Machine-learning estimates, not calculations

{"compound": "MgH₂(100) deposited on WSe₂(0001)", "method": "estimated r2SCAN+rVV10", "work of separation per unit area [J/m²]": 0.2}
{"compound": "YZn(110) deposited on Na₄OI₂(001)", "method": "estimated r2SCAN+rVV10", "remark": "this method failed a lab check: work of separation", "work of separation per unit area [J/m²]": 0.3}
{"compound": "AgGaTe₂(103) deposited on WS₂(0001)", "method": "estimated r2SCAN+rVV10", "work of separation per unit area [J/m²]": 0.2}
{"compound": "V₃Sn(111) deposited on DyH₂(111)", "method": "estimated r2SCAN+rVV10", "work of separation per unit area [J/m²]": 2.4}
{"compound": "BaNb₄O₆(001) deposited on NiSb(10-11)", "method": "estimated r2SCAN+rVV10", "work of separation per unit area [J/m²]": 1.5}
{"compound": "TiSi₂(010) (Cmcm) deposited on Fe₂B(001)", "method": "estimated r2SCAN+rVV10", "work of separation per unit area [J/m²]": 4.9}
{"compound": "P6222 NbGe2(0001) on Fm-3m LiCl(100)", "method": "estimated r2SCAN+rVV10", "remark": "this method failed a lab check: work of separation", "work of separation per unit area [J/m²]": 0.6}
{"compound": "ZrS(001) deposited on Y₂C₃(100)", "method": "estimated r2SCAN+rVV10", "work of separation per unit area [J/m²]": 1.5}
{"compound": "LaSn₃(111) deposited on Ca₃SiO(110)", "method": "estimated r2SCAN+rVV10", "remark": "this method failed a lab check: work of separation", "work of separation per unit area [J/m²]": 1.2}
{"compound": "Pm-3n W(110) on Pm-3m CoGa(110)", "method": "estimated r2SCAN+rVV10", "work of separation per unit area [J/m²]": 4.4}
{"compound": "ScSi(111) deposited on TaNi₂(001)", "method": "estimated r2SCAN+rVV10", "work of separation per unit area [J/m²]": 3.8}
{"compound": "TaC(100) deposited on RbLaS₂(10-14)", "method": "estimated r2SCAN+rVV10", "remark": "this method failed a lab check: work of separation", "work of separation per unit area [J/m²]": 0.7}
{"compound": "Pd(111)/TeO₂(101)", "method": "estimated r2SCAN+rVV10", "remark": "this method failed a lab check: a work of adhesion's change between two substrates", "interface separation energy [J/m²]": 1.1}
{"compound": "Hf₂S(10-10) deposited on Pt₂Si(112)", "method": "estimated r2SCAN+rVV10", "work of separation per unit area [J/m²]": 2.8}
{"compound": "Sc₅Ge₃(10-10) deposited on Zr₃Te(110)", "method": "estimated r2SCAN+rVV10", "work of separation per unit area [J/m²]": 3.2}
{"compound": "LaMg(110) deposited on Hf(10-11)", "method": "estimated r2SCAN+rVV10", "work of separation per unit area [J/m²]": 2.4}
{"compound": "Pb(001)/NaF(110)", "method": "estimated r2SCAN+rVV10", "remark": "this method failed a lab check: a work of adhesion's change between two substrates", "interface separation energy [J/m²]": 0.3}
{"compound": "P63/mmc Ru2B3(10-12) on P4/mmm MnPt(001)", "method": "estimated r2SCAN+rVV10", "work of separation per unit area [J/m²]": 4.6}
{"compound": "ScSe(100) deposited on Ru₄Si₃(001)", "method": "estimated r2SCAN+rVV10", "work of separation per unit area [J/m²]": 2.5}
{"compound": "tetragonal MoO₂(100) deposited on YP(100)", "method": "estimated r2SCAN+rVV10", "work of separation per unit area [J/m²]": 1}
{"compound": "Si(100) deposited on CaMoO₄(001)", "method": "estimated r2SCAN+rVV10", "work of separation per unit area [J/m²]": 1.5}
{"compound": "ThTe(111) deposited on AcH₂(111)", "method": "estimated r2SCAN+rVV10", "work of separation per unit area [J/m²]": 1.1}
{"compound": "TaMoN(001) deposited on hexagonal NbN(10-12)", "method": "estimated r2SCAN+rVV10", "work of separation per unit area [J/m²]": 2.9}
{"compound": "Li(100) deposited on Cu(111)", "method": "estimated r2SCAN+rVV10", "work of separation per unit area [J/m²]": 1.9}
{"compound": "Fd-3m SrPd2(111) on Fm-3m Ag(110)", "method": "estimated r2SCAN+rVV10", "work of separation per unit area [J/m²]": 1.8}
{"compound": "ScB₁₂(100) deposited on CaWO₄(001)", "method": "estimated r2SCAN+rVV10", "remark": "this method failed a lab check: work of separation", "work of separation per unit area [J/m²]": 1.4}
{"compound": "Imma BaAg2(011) on Fm-3m Al(111)", "method": "estimated r2SCAN+rVV10", "work of separation per unit area [J/m²]": 1.3}
{"compound": "Ccce AuSn4(110) on P63/mmc Zr(10-10)", "method": "estimated r2SCAN+rVV10", "work of separation per unit area [J/m²]": 2.8}
{"compound": "Ce(111)/Mg-terminated MgB₂(0001)", "method": "estimated r2SCAN+rVV10", "remark": "this method has passed no lab check, and failed one on pairs that react", "interface separation energy [J/m²]": 2}
{"compound": "Ta(110)/LiGaO₂(010)", "method": "estimated r2SCAN+rVV10", "remark": "this method failed a lab check: a work of adhesion's change between two substrates", "interface separation energy [J/m²]": 2.6}
{"compound": "Tc(0001) deposited on VB(010)", "method": "estimated r2SCAN+rVV10", "work of separation per unit area [J/m²]": 5.7}
{"compound": "Hf(0001)/graphite-structured C(0001)", "method": "estimated r2SCAN+rVV10", "remark": "this method failed its lab check", "interface separation energy [J/m²]": 1.1}